Tb2HfGa6 (Fm-3m, no. 225) by ML-r²SCAN -> shear elastic modulus 52 GPa
Li6Sn2O7 (P-1, no. 2) by ML-r²SCAN -> shear elastic modulus 60 GPa
Zr4FeBa3 (Pmmm, no. 47) by ML-r²SCAN -> shear elastic modulus 12.7 GPa
HfGa4C4 (P-3m1, no. 164) by ML-r²SCAN -> shear elastic modulus 117 GPa